These calculated values have been blurred a little, so none is exact

With approximate HSE06, we obtain for a complex of magnesium substituting for aluminum and nitrogen substituting for oxygen in alpha-Al2O3 (R-3c) (remark: Mg_Al–N_O(+4) can rearrange into a lower defect; Mg_Al–N_O(+4) may not be converged) a E_C − ε(+4/+3) of 7.43 eV.